A fitted model's guesses (not simulated directly)

We ran ML-r2SCAN+rVV10 on Rb4Ta5Mo10N20 (P4/mmm) and found that its formation energy is -0.8 eV/atom.
When Al$_4$SnSb$_2$Se (#121) is calculated with ML-DFT-r2SCAN, the formation energy is -0.3 eV/atom.